The ML-estimated melting point of C9H7I2Sc is 674 K. The ML-estimated melting point of Ga3Te5 is 1131 K.